Machine-learning estimates, not calculations

ML-r2SCAN+rVV10 predicts that a Co₂MnSn(111) [Fm3̄m]/PdTe₂(0001) [P3̄m1] junction has a work of separation of 2.59 J/m².
ML-r2SCAN+rVV10 gives a KNbO₃(010) [Amm2]/AlInP₂(100) [P4̄m2] [zincblende (110)] junction a work of separation of 1.48 J/m².